## phosphorene monolayer in contact with Al (111)
ML-r2SCAN+rVV10 with HSE06 band edges results
remark: this method failed a lab check
φBn: 0.41 eV